Machine-learning estimates, not calculations

Q: What does surrogate HSE06 give for the +2 state of the Au interstitial in Ga2O3 (β-phase)?
A: The migration enthalpy is 0.72 eV.

Q: What does surrogate r2SCAN give for the interstitial Ti atom [+4] in SiC (4H)?
A: The long-range migration barrier is 2.46 eV.